BaFe2O5Sr (space group P3) was studied in ML-r2SCAN+U, where its shear elastic modulus equals 43.6 GPa.